Estimates, from a fitted model

Columns: ML-estimated C11 [GPa]; ML-estimated thermal conductivity [W/(m K)]
Ce$_{0.2}$Nd$_{0.8}$N$_{0.94}$ 230 3.6
Cs$_7$H$_5$N$_4$ 28 1.1
Sm$_{0.92}$Y$_{0.08}$S 150 16
Rb$_4$Co$_3$NiBr$_3$Cl$_9$ 37 0.8
ZrMgPd$_4$ 210 17
V$_{0.19}$Fe$_{0.76}$O 240 4.5
Hg$_4$I$_5$ 21 0.36
Mn$_{0.79}$Ni$_{0.21}$ 150 15
Pd$_2$O 210 12
PrFe2 110 9
PbPdF$_6$ 43 2.1
Sb$_{0.08}$Yb$_{1.92}$Se$_3$ 100 1.2
LiMgF$_3$ 140 6.8
MoNbTi 260 28
Cr$_{0.7}$Cu$_{0.3}$ 250 13
Fe$_{0.43}$Ni$_{0.57}$ 230 90
Se$_{0.6}$Mo$_{0.4}$ 100 3.3
K$_3$Li$_8$Zr$_2$Cd$_3$F$_{25}$ 90 1.2
Hf$_{0.8}$Sc$_{0.2}$O$_{1.909}$ 350 2.9
KCaF$_3$ 110 4.4
KSrF$_3$ 90 3.2
MoGe$_5$ 210 11
NdSi₂Ni₂C 260 19
Mo$_3$Si$_7$ 400 27